These calculated values have been blurred a little, so none is exact.

With approximate HSE06, the E_bind (neutral pair from neutral constituents, energy cost of separating the pair) for Al at the Hf position next to Al at the Hf position (Al_Hf–Al_Hf) in ferroelectric orthorhombic hafnia (remark: the host may rearrange around Al_Hf–Al_Hf(0)) is 1.6 eV.
Checked the approximate HSE06 E_bind (neutral pair from neutral constituents, energy cost of separating the pair) for a substitutional C atom next to Fe at an interstitial site (C_Si–Fe_i) in silicon and got -0.1 eV.
In the approximate r2SCAN description of the Ir Σ7(123) GB with P and N interstitials at sites 2 and 3 respectively, the average segregation energy per defect is about -1.64 eV.
Q: What is the approximate r2SCAN metastable trap level Et − Ev (0/-) for Sn on Hf's site next to Ta on Hf's site in monoclinic HfO2 (P21/c)? A: 3.3 eV.
The approximate r2SCAN number for the shift in band alignment of Si0.5Ge0.5 with respect to silicon of Pb in place of Ge or Si at the interface of Si0.5Ge0.5 on Si(110) (1.19×10¹⁴ per cm²) (remark: the alloy is an ordered stand-in) is about 0.01 eV.
The approximate r2SCAN diffusion activation energy for V_W-mediated Pd_W diffusion in tungsten is about 5.0 eV.
We consider Ti at the Ga position next to Zn at the Ga position (Ti_Ga–Zn_Ga) in beta-gallium(III) oxide, for which the approximate HSE06 E_bind (Fermi level at the host's own trapped hole's level, energy cost of separating the pair) is -0.16 eV.
The approximate r2SCAN functional places the trap level Et − Ev (+/0) for O at the N position next to an Al monovacancy (O_N–V_Al) in aluminum nitride at 0.45 eV.
Property: segregation free energy at grain boundaries (ΔF_seg); system: Mo in Ru at 900 K; approximate r2SCAN value: -0.20 eV.
With exchange and correlation described by approximate r2SCAN, the E_bind (Be_Si^- + Mg_Si^- → (Be_Si-Mg_Si)^2-, energy cost of separating the pair) for Be at the Si position next to Mg at the Si position (Be_Si–Mg_Si) in 4H-silicon carbide is -0.4 eV.
Approximate HSE06 predicts the E_mig for 3D diffusion for Br migration by the interstitial mechanism in ZnO (P63mc, wurtzite, charge -1) to be 0.81 eV.
What does approximate r2SCAN give for the upper limit of the migration energy for three-dimensional diffusion of Be_i diffusion in ordered crystalline IGZO (doubly positive)? 3.43 eV.
Within approximate HSE06, the trap depth Ec − Et (+/0) for a substitutional Au atom next to a substitutional Te atom (Au_Si–Te_Si) in silicon comes to 1.11 eV.
For the E_mig for 3D diffusion for Sn migration by the vacancy mechanism in CoSi2 (Fm-3m, fluorite-type, on Co's site, paired with a vacancy of Co) (remark: In r2SCAN the search met a form with two or more host atoms on other elements' sites, 1.5 eV under the path's top), the approximate r2SCAN value is about 3.03 eV.
In the case of O as an interstitial at the interface of Si0.75Ge0.25 on Si(001) (0.84×10¹⁴ per cm²) (remark: the alloy is an ordered stand-in; a nearly equal site gives another shift), the shift in band alignment of Si0.75Ge0.25 with respect to silicon from approximate r2SCAN is about 0.0 eV.
The value we adopt for the approximate r2SCAN ΔE relative to the closest pair (lowest found, q = 0, d = 4.37 Å) of S at the N position next to Zn at the Al position (S_N–Zn_Al) in aluminum nitride is 0.90 eV.
Applied to Ca on Zr's site next to F on O's site in monoclinic ZrO2 (P21/c), approximate r2SCAN gives the ΔE relative to the closest pair (lowest found, q = -1, d = 4.81 Å) as about 0.5 eV.
In approximate r²SCAN+rVV10 with HSE06 band edges, the band offset CBM(LaAlO3) − CBM(SrCO3) associated with R-3c LaAlO3(01-12) on Pnma SrCO3(101) is about 0.18 eV.
